## La3CuSe4 [#139]
ML-r2SCAN+rVV10 results
minimum plasma frequency: 1.6 eV

## BiAu2BaSb [#11]
ML-r2SCAN+rVV10 results
minimum plasma frequency: 2.1 eV

## Ir6Ti7 [#166]
ML-r²SCAN results
minimum plasma frequency: 2.1 eV

## Rh4Zr3Y [#166]
ML-r²SCAN results
minimum plasma frequency: 3.2 eV

## YC2Fe3 [#123]
ML-r²SCAN results
minimum plasma frequency: 1.9 eV

## FeY3 [#63]
ML-r²SCAN results
minimum plasma frequency: 1.2 eV

## Rh3BeZr4 [#123]
ML-r²SCAN results
minimum plasma frequency: 3.5 eV

## Fe2Sc [#63]
ML-r²SCAN results
minimum plasma frequency: 3.1 eV

## Pt2YCa2 [#127]
ML-r²SCAN results
minimum plasma frequency: 2.7 eV

## ZnSi6In [#38]
ML-r²SCAN results
minimum plasma frequency: 1.9 eV

## InRuCa3P4 [#160]
ML-r²SCAN results
minimum plasma frequency: 0.7 eV

## InRh5Y2Ge2 [#127]
ML-r²SCAN results
minimum plasma frequency: 1.7 eV

## O2PdZn [#160]
ML-r2SCAN+rVV10 results
minimum plasma frequency: 1.5 eV

## Ti6Al4SbIr2Pd5Au2 [#115]
ML-r²SCAN results
minimum plasma frequency: 1.8 eV

## GaIr3Y2Si4 [#115]
ML-r²SCAN results
minimum plasma frequency: 2.7 eV

## Sn3AgSe4 [#65]
ML-r2SCAN+rVV10 results
minimum plasma frequency: 3.5 eV

## YMn2GeP [Cmcm]
ML-r²SCAN results
minimum plasma frequency: 1.4 eV

## GaCaBaGe [#38]
ML-r²SCAN results
minimum plasma frequency: 0.9 eV

## Ir2YSiP [#107]
ML-r²SCAN results
minimum plasma frequency: 3.9 eV

## AgScLa [#51]
ML-r²SCAN results
minimum plasma frequency: 2.3 eV

## Pt5CoFe2 [#55]
ML-r²SCAN results
minimum plasma frequency: 4.4 eV

## Co2Pd2Pt3 [C2/m]
ML-r²SCAN results
minimum plasma frequency: 4.2 eV

## AlRhMg4 [#71]
ML-r²SCAN results
minimum plasma frequency: 3.9 eV

## YPd6Zn [P4/mmm]
ML-r²SCAN results
minimum plasma frequency: 3.8 eV